Surrogate-model predictions for materials that may not exist (not simulated directly):

Compound  Space group  Functional  Remark  Highest zone-center phonon [cm-1]
orthorhombic Sc₄Mn₂Si₅  Ibam  ML-r2SCAN meta-GGA  without LO-TO splitting  424
triclinic BaYTa₂O₃N₃  P1  ML-HSE06 hybrid DFT  without LO-TO splitting  962